Crystal; Space group; Method; Remark; Result
TiZn2 on Si(110); -; ML-r2SCAN meta-GGA; -; γ_int 0.50 J m⁻²
amorphous germanium-silicon-selenium (51 at.% Ge, 23 at.% Si and 26 at.% Se); -; ML-r2SCAN+rVV10; a learned potential made the glass; volumetric mass density 4.44 g/cc
Sc2GeSe; R-3m; ML-HSE06 hybrid DFT; -; estimated E_gap 0.00 eV
MgSc₅Zn₇Bi₅; C2/m; ML-r2SCAN meta-GGA; -; plasma energy 2.65 eV
Ac₂SeF₄; R3̄m; ML-r2SCAN meta-GGA; -; bulk modulus K 89 GPa
Cs₃ThNiSe₃S; P2₁; ML-r2SCAN+rVV10; without LO-TO splitting; ω_max(Γ) 301 cm⁻¹
amorphous Si₂₄.₉Al₁₂.₅Zr₂.₅B₁.₇O₂₃.₄N₃₅.₁; -; ML-r2SCAN meta-GGA; a learned potential made the glass; total dielectric constant (electronic + ionic) 8.8
SrCuF₄; Cmc2₁; ML-r2SCAN meta-GGA; -; bulk modulus K 67 GPa
WMo₂O₇; P1̄; ML-r2SCAN+rVV10; -; estimated E_gap 0.00 eV
amorphous As69Hf26Al5 oxynitride with 34% N; -; ML-HSE06 hybrid DFT; a learned potential made the glass; estimated electronic gap counting tail states 3.42 eV
amorphous gallium-germanium-tellurium (18 at.% Ga, 9 at.% Ge and 73 at.% Te); -; an ML model of a learned potential; -; volumetric mass density 5.34 g/cc
In0.375Al0.5625Ga0.0625As0.25Sb0.75/In0.25Al0.75As on InP(001); -; ML-HSE06 + SOC; this method failed a lab check; conduction band step from In₀.₃₇₅Al₀.₅₆₂₅Ga₀.₀₆₂₅As₀.₂₅Sb₀.₇₅ to In₀.₂₅Al₀.₇₅As -0.12 eV